Every entry in this file is a machine-learned estimate of what the listed functional would return, not a calculated or measured result. Some random noise has been added.

Based on surrogate r²SCAN+rVV10, the relaxed separation work for the copper(111)/B-terminated rhenium diboride (0001) stack with 9.8 Cl atoms per square nanometre between the layers (remark: this method has passed no lab check, and failed one on pairs that react) is estimated at about 0.74 J m⁻².
The surrogate hybrid DFT (HSE06) result for the pairing energy (neutral defects, energy cost of separating the pair) of a sulfur–silicon defect pair (S(i)–Si(Al)) in theta-aluminium oxide is 3.0 eV.
Note that the surrogate hybrid DFT (HSE06) pair binding energy (energy released on pairing) for neutral pair from neutral constituents for a Zn–Pd defect pair (Zn_{In}–Pd_{i}) in bixbyite In2O3 (Ia-3) is 3.23 eV.
With surrogate DFT (r2SCAN), the interfacial dopant segregation energy for an interface between Sc3Si5 and SiGe(100) containing Al on a host lattice site (remark: an idealized interface) is -0.6 eV.
The surrogate DFT (r2SCAN) prediction for the relaxed adhesion energy (work per area to split the interface, minimized over which surface keeps the impurity) of the lead(111)/Nb-terminated niobium diboride (0001) boundary decorated with 0.29 ML of C (remark: not checked against measurements) is 1.90 J m⁻².
[surrogate hybrid DFT (HSE06)] The binding energy (positive if they attract) (between neutral defects) for a vacancy of Ge next to interstitial Cl in diamond-cubic Ge (Fd-3m) is 2.71 eV.
Evaluating the work of adhesion (energy per area to part the interface into relaxed surfaces, leaving the impurity where the energy is lower) for the gold(001)/iridium oxide (100) stack with a sheet density of 1.2e15 P atoms per cm² between the layers (remark: this method has passed no lab check, and failed one on pairs that react) with surrogate r²SCAN+rVV10 gives about 1.9 J m⁻².
The surrogate hybrid DFT (HSE06) prediction for the trap binding energy (last interstitial only, all species neutral, positive if trapped) of the complex formed when the Ru_i defect joins the dopant-decorated vacancy AlV in diamond cubic Si (Fd-3m) is 3.32 eV.
The surrogate hybrid DFT (HSE06) data give the total neutral-cluster binding energy for the GeBV cluster in diamond cubic Si as 1.4 eV.
For the Mg–Ti complex (Mg_Zn–Tiᵢ) in zinc blende ZnTe, the surrogate hybrid DFT (HSE06) pair binding energy (neutral defects, isolated defects minus complex) is 0.9 eV.
Our surrogate DFT (r2SCAN) estimate of the best-site segregation energy for the Zn interstitial at an interface site in the cobalt aluminide (CsCl type)/silicon(100) stack (remark: an idealized interface) is -2.06 eV.
